Estimates for ideal, clean interfaces

AuCu3-type TmIn3(111) on top of hexagonal MnSb(10-10)
functional: ML-estimated r²SCAN+rVV10
work of separation (WoS): 1.43 J m⁻²

Pm-3m Ni3Si(111) on P41212 SiO2(101)
functional: ML-estimated r²SCAN+rVV10
remark: this method failed a lab check: work of separation
work of separation (WoS): 2.22 J m⁻²

Mo(110) on W-ended W2B(001) (CuAl2 structure)
functional: ML-estimated r²SCAN+rVV10
remark: this method has passed no lab check, and failed one on pairs that react
interfacial cleavage energy: 6.2 J m⁻²

TiO2(001) (brookite type)/Fe(110) interface
functional: ML-estimated r²SCAN+rVV10
remark: this method failed a lab check: a work of adhesion's change between two substrates
interfacial cleavage energy: 2.01 J m⁻²